Machine-learning estimates, not calculations

compound & theory & remark & interfacial work of separation [J m⁻²] \\
\hline
Zn$_{2}$SnO$_{4}$(010) [spinel (110)] grown on CdSnAs$_{2}$(110) & ML-predicted r²SCAN+rVV10 & - & 1.58 \\
CoPt(101) grown on BaPdS$_{2}$(110) & ML-predicted r²SCAN+rVV10 & this method failed a lab check: work of separation & 1.44 \\
CoPt(001) grown on LaGa$_{2}$(10$\bar{1}$2) & ML-predicted r²SCAN+rVV10 & - & 3.39 \\
CsPbF$_{3}$(100) grown on AlAsO$_{4}$(10$\bar{1}$2) & ML-predicted r²SCAN+rVV10 & - & 1.2 \\
Pm-3m HoHg(111) on Pm-3m NdB6(111) & ML-predicted r²SCAN+rVV10 & - & 2.03 \\
Zn(0001) grown on BaTe$_{2}$(101) & ML-predicted r²SCAN+rVV10 & this method failed a lab check: work of separation & 0.99 \\
ZrW$_{2}$(110) grown on Cu$_{15}$Si$_{4}$(110) & ML-predicted r²SCAN+rVV10 & - & 4.42 \\
CoGa$_{3}$(001) grown on CuAu(101) & ML-predicted r²SCAN+rVV10 & - & 2.54 \\
LaH$_{2}$(111) grown on RbDyO$_{2}$(10$\bar{1}$1) & ML-predicted r²SCAN+rVV10 & this method failed a lab check: work of separation & 0.83 \\
YbIn(100) grown on tetragonal GeO$_{2}$(100) & ML-predicted r²SCAN+rVV10 & this method failed a lab check: work of separation & 2.4 \\
Pd(001)/NbB(111) interface & ML-predicted r²SCAN+rVV10 & this method has passed no lab check, and failed one on pairs that react & 4.8 \\
Pm-3m LiTl(100) on Pbcn W2C(111) & ML-predicted r²SCAN+rVV10 & - & 2.64 \\
Pd$_{7}$Se$_{4}$(010) grown on hexagonal CdSe(10$\bar{1}$0) & ML-predicted r²SCAN+rVV10 & this method failed a lab check: work of separation & 1.03 \\
Cmcm TiSi2(010) on Pmmn RuB2(001) & ML-predicted r²SCAN+rVV10 & - & 3.87 \\
Na(110)/N-terminated Ta$_{2}$N(11$\bar{2}$1) interface & ML-predicted r²SCAN+rVV10 & this method has passed no lab check, and failed one on pairs that react & 0.96 \\
Fm-3m Al(110) on P6222 NbGe2(10-10) & ML-predicted r²SCAN+rVV10 & - & 2.56 \\
ErMg(110) grown on CoB(001) & ML-predicted r²SCAN+rVV10 & - & 3.84 \\
HoHg(111) grown on NbAs$_{2}$(20$\bar{1}$) & ML-predicted r²SCAN+rVV10 & - & 2.56 \\
Ag(111) grown on Sb(0001) & ML-predicted r²SCAN+rVV10 & - & 1 \\
Pt$_{2}$Si(100) grown on BaNbO$_{3}$(110) & ML-predicted r²SCAN+rVV10 & - & 1.65 \\
hexagonal ZnS(10$\bar{1}$0) grown on SrZn$_{2}$As$_{2}$(0001) & ML-predicted r²SCAN+rVV10 & - & 0.56 \\
Cu(111) grown on Sb$_{2}$S$_{3}$(100) & ML-predicted r²SCAN+rVV10 & this method failed a lab check: work of separation & 1.03 \\
hexagonal CdSe(11$\bar{2}$0) grown on ZnAs(100) & ML-predicted r²SCAN+rVV10 & - & 0.64 \\
Mo$_{2}$C(010) grown on LiAlSi(110) & ML-predicted r²SCAN+rVV10 & this method failed a lab check: work of separation & 2.8 \\
P63/mmc Ti2AlC(0001) on R-3m TlBiTe2(01-12) & ML-predicted r²SCAN+rVV10 & this method failed a lab check: work of separation & 2.7 \\
K(110)/Ti-terminated CaTiO$_{3}$(010) interface & ML-predicted r²SCAN+rVV10 & this method failed a lab check: a work of adhesion's change between two substrates & 0.99 \\
Ra(110) grown on CuAlS$_{2}$(101) & ML-predicted r²SCAN+rVV10 & this method failed a lab check: work of separation & 1.05 \\
Pb(001)/TiSi(210) interface & ML-predicted r²SCAN+rVV10 & this method has passed no lab check, and failed one on pairs that react & 1.13 \\
Sc$_{5}$Ge$_{3}$(0001) grown on Ni$_{2}$Ge(100) & ML-predicted r²SCAN+rVV10 & - & 3.23 \\
BaMgF$_{4}$(010) grown on WS$_{2}$(0001) & ML-predicted r²SCAN+rVV10 & - & 0.3 \\
V$_{8}$N(100) grown on Ir(110) & ML-predicted r²SCAN+rVV10 & - & 6.5 \\
Hf$_{2}$Ge(211) grown on Nb(100) & ML-predicted r²SCAN+rVV10 & - & 3.66 \\